## rhombohedral K3Y3Ta3Se6S4 in R-3m, rhombohedral
ML-r2SCAN meta-GGA results
longitudinal wave velocity: 4.13 km/s

## La2ScNbAs4 in P2/m
ML-r2SCAN meta-GGA results
reflectivity at 450 nm: 38.8 %

## tetragonal RhCuAu in I4mm, tetragonal
ML-r2SCAN meta-GGA results
T_lum (film thickness 10 nm): 20.3 %

## orthorhombic BiS2 in Cmc2_1, orthorhombic
ML-r²SCAN shifted to the HSE06 gap results
refractive index at 589 nm: 4.03

## SrV2Hg4O11 in Pmm2
ML-r2SCAN meta-GGA results
hole density-of-states effective mass: 4.0 m0

## Co2CrMn in P4/mmm
ML-r2SCAN meta-GGA results
wavelength at the reflectance minimum: 563 nm

## orthorhombic YScRu2 in Amm2, orthorhombic
ML-r2SCAN meta-GGA results
T_lum (film thickness 10 nm): 17.9 %

## monoclinic NbY6Ti2 in C2/m, monoclinic
ML-r2SCAN meta-GGA results
interband part of Im ε(ω) at a photon energy of 0.75 eV: 46.9